Approximate values: calculated results with some random noise added.

The approximate r²SCAN result for the binding energy of the complex (Ga_Al^0 + Li_Al^-1 → (Ga_Al-Li_Al)^-1, isolated defects minus complex) of a complex of Ga on the Al site and Li on the Al site in AlN is about -0.02 eV.
In this work, the binding energy of the complex (As_Ge^-1 + H_i^+1 → (As_Ge-H_i)^0, isolated defects minus complex) for As on Ge's site next to interstitial H in rutile GeO2 (P42/mnm) at the approximate PBE0 level is 1.20 eV.
Within the approximate HSE approximation, the binding energy of the complex (C_Al^-2 + N_O^-1 → (C_Al-N_O)^-3, isolated defects minus complex) for a complex of C on the Al site and N on the O site in sapphire (Al2O3) (remark: the host may rearrange around C_Al(-2)) takes the value 0.74 eV.
Within the approximate PBE0 approximation, the binding energy of the complex (Si_Al^-2 + Ti_Al^-1 → (Si_Al-Ti_Al)^-3, isolated defects minus complex) for a complex of Si on the Al site and Ti on the Al site in α-Al2O3 (remark: some electrons of Si_Al(-2) may be the host's own) takes the value about -0.65 eV.
Question: For a complex of C on the N site and a vacant B site in c-BN (remark: C_N–v_B(-3) may not be converged; C_N–v_B can rearrange into a lower defect; v_B(-3) may not be converged), what is the binding energy of the complex (n-type limit, E_F = E_c, isolated defects minus complex) in approximate HSE? Answer: about -3.12 eV.
Q: What is the approximate HSE binding energy of the complex (Va_O^+2 + Va_Si^-4 → (Va_O-Va_Si)^-2, isolated defects minus complex) for a vacancy of O next to a vacancy of Si in HfSiO4 (I41/amd) (remark: v_O–v_Si can rearrange into a lower defect; v_Si(-4) may not be converged; v_Si can rearrange into a lower defect)? A: 5.78 eV.
Checked the approximate r²SCAN binding energy of the complex (P_Se^0 + P_Se^0 → (P_Se-P_Se)^0, isolated defects minus complex) for a complex of P on the Se site and P on the Se site in 2H-WSe2 (remark: P_Se–P_Se(0) has its parts in two layers) and got about -0.22 eV.
Turning to a complex of Al on the Si site and Al on the Si site in HfSiO4 (I41/amd) (remark: the host may rearrange around Al_Si–Al_Si(+2)), the approximate HSE binding energy of the complex (p-type limit, E_F = E_v, isolated defects minus complex) amounts to about 1.1 eV.
The predicted binding energy of the complex (H_i^-1 + H_i^-1 → (H_i-H_i)^-2, isolated defects minus complex) for interstitial H next to interstitial H in α-Al2O3 (R-3c), using approximate PBE0, is about -0.3 eV.
For reference, the approximate r²SCAN binding energy of the complex (S_C^+2 + vanadium_Si^+1 → (S_C-vanadium_Si)^+3, isolated defects minus complex) for S on C's site next to vanadium (V, which isn't a vacancy) on Si's site in 4H-SiC (P63mc) is about 0.0 eV.
